* LaY3Be3Au2 [P21/c]: ML-DFT (r2SCAN) ω_p 2.63 eV
* melt-quenched amorphous SiO2–MgO–Ta2O5 (81.2 mol% SiO2, 14.6 mol% MgO, 4.2 mol% Ta2O5): ML-DFT (r2SCAN) (remark: a learned potential made the glass) estimated band gap including tail states 4.02 eV
* ClCr3Nb2(12-32) surface [P-3m1]: ML-DFT (r2SCAN) specific surface energy 1.29 J/m^2
* Hf2Sc3Si4(101) surface [P4_12_12]: ML-DFT (r2SCAN) work function φ 4.08 eV
* Y0.5Bi0.5ScO3–SrSnO3 heterointerface on a (001) SrTiO3 substrate: an ML model of a dielectric-dependent hybrid+SOC (remark: this method failed a lab check) conduction band offset of SrSnO3 with respect to Y0.5Bi0.5ScO3 -1.28 eV
* C16H13NO3S [P-1]: ML-r²SCAN+rVV10 estimated energy band gap 2.78 eV
* SiThZr2 [P2_1/m]: ML-DFT (r2SCAN) ω_p 2.98 eV
* CuHfO6Y2(10-1) surface [C2/m]: ML-DFT (r2SCAN) specific surface energy 1.10 J/m^2
* Y3Ti3N5 [C2/m], (20-1) surface: ML-DFT (r2SCAN) work function φ 2.84 eV
* amorphous SiO2/HfO2 with an oxide layer of 75% Eu and 25% Sr: ML-DFT (r2SCAN) (remark: a learned potential made the glass; this method failed a lab check; the HfO2 is largely crystalline) gate threshold voltage shift -0.622 V
* BiCu2GaSe4 [I-42m]: ML-r²SCAN+rVV10 (remark: without LO-TO splitting) highest optical phonon frequency at Γ 235 cm⁻¹
* melt-quenched amorphous W0.77Zn0.23O0.65N1.26: ML-r²SCAN with HSE06's shift (remark: a learned potential made the glass; this method failed a lab check) estimated Tauc-plot optical bandgap 2.79 eV
* amorphous Si57La27Al16 oxide: ML-r²SCAN+rVV10 (remark: a learned potential made the glass) Young modulus 75 GPa
* AuIn2Rb [Cmcm]: ML-DFT (PBEsol) shear elastic modulus 13.9 GPa
* Sr9Cu2Zn4O14 [C2/m], Al on Zn's site: ML-hybrid DFT (HSE06) (remark: further charges may be stable) ε(1+/0) − E_v 3.46 eV
* P4Sr3 [Fdd2], point defect Ge_P: ML-r²SCAN+rVV10 with HSE06 band edges (remark: further charges may be stable) ε(1+/0) − E_v 0.30 eV
* cubic Cu3NbSe4(110) covered by fcc Au(111): ML-r²SCAN+rVV10 (remark: this method failed a lab check) work of separation (WoS) 0.94 J/m^2
* Cu3Mg2Ti(10-11) surface [R-3m]: ML-DFT (r2SCAN) specific surface energy 1.53 J/m^2
* La2MgO2Se2 [P-4m2], (102) surface, from the bulk band edges: ML-hybrid DFT (HSE06) ionization potential (IP) 5.42 eV
* Fe2Ga3Ni [P4/mmm]: ML-DFT (r2SCAN) shear elastic modulus 64 GPa
* GaAs0.125P0.875–Ge heterointerface on a (001) Si0.25Ge0.75 substrate: ML-HSE06+SOC (remark: this method failed a lab check) conduction band offset of Ge with respect to GaAs0.125P0.875 0.02 eV
* CaO2Sr(110) surface [Cmcm], from the bulk band edges: ML-DFT (r2SCAN) ionization potential (IP) 3.77 eV
* WReSi4 [Cmmm]: ML-DFT (r2SCAN) ω_p 3.23 eV
* InSnTe(12-38) surface [R-3m]: an ML model of the study of adsorption in HSE06 (starting from r²SCAN's structures) adsorption energy E_ads of CO calculated with the HSE06 hybrid functional -0.13 eV